These calculated values have been blurred a little, so none is exact

Compound  System  Theory  E(-1/-2) − E_VBM [eV]
α-Al2O3  Ca substituting for Al and Ca at a site normally held by Al on neighbouring sites  approximate HSE06  1.6